Surrogate-model predictions

At the surrogate r²SCAN+rVV10 level, rhombohedral Sr3P2O8(01-12) covered by hcp osmium(0001) (remark: this method failed a lab check: work of separation) shows a work of separation of 0.9 J m-2.
At the surrogate r²SCAN+rVV10 level, rhombohedral alumina(0001) covered by cubic silver bromide (110) shows a work of separation of 0.9 J m-2.
At the surrogate r²SCAN+rVV10 level, P63/mmc Sr(0001) on P63/mmc LaSeF(0001) (remark: this method failed a lab check: work of separation) shows a work of separation of 1.2 J m-2.
At the surrogate r²SCAN+rVV10 level, rhombohedral Al6Ge5(10-11) covered by hexagonal titanium(0001) (remark: this method failed a lab check: work of separation) shows a work of separation of 3.4 J m-2.
According to surrogate r²SCAN+rVV10, monoclinic CuAl(001) covered by B2 VTc(110) has a work of separation of 4 J m-2.
At the surrogate r²SCAN+rVV10 level, 4H-CdBr2(0001) [4H polytype] covered by cubic rubidium hexachloroplatinate (111) shows a work of separation of 0.2 J m-2.
At the surrogate r²SCAN+rVV10 level, MAX-phase Zr2InN(0001) covered by orthorhombic nickel monosilicide (111) shows a work of separation of 4.5 J m-2.
At the surrogate r²SCAN+rVV10 level, Fddd RuAl2(001) on Pn-3m Cu2O(111) shows a work of separation of 2.1 J m-2.
At the surrogate r²SCAN+rVV10 level, orthorhombic beryllium silicon nitride (010) covered by hexagonal barium nickelate (11-20) shows a work of separation of 1.7 J m-2.
According to surrogate r²SCAN+rVV10, tetragonal Cu2CdSiTe4(001) covered by pyrite-type palladium diarsenide (110) (remark: this method failed a lab check: work of separation) has a work of separation of 0.7 J m-2.
At the surrogate r²SCAN+rVV10 level, tetragonal magnesium fluoride (110) covered by α-V3S(101) (remark: this method failed a lab check: work of separation) shows a work of separation of 0.8 J m-2.
According to surrogate r²SCAN+rVV10, Ce(111) on MgWO4(010) (wolframite structure) (remark: this method failed a lab check: a work of adhesion's change between two substrates) has a work of separation of 1.7 J m-2.
At the surrogate r²SCAN+rVV10 level, tetragonal InGaSb2(100) [zincblende (110)] covered by cubic zinc aluminate (110) shows a work of separation of 0.6 J m-2.
At the surrogate r²SCAN+rVV10 level, cubic cesium bromide (110) covered by orthorhombic LaRh(010) (remark: this method failed a lab check: work of separation) shows a work of separation of 0.5 J m-2.
According to surrogate r²SCAN+rVV10, cubic lead selenide (110) covered by rhombohedral TiNb3O6(10-11) has a work of separation of 0.9 J m-2.
At the surrogate r²SCAN+rVV10 level, I4/mcm CuAl2(101) on Fm-3m RbF(100) (remark: this method failed a lab check: work of separation) shows a work of separation of 0.6 J m-2.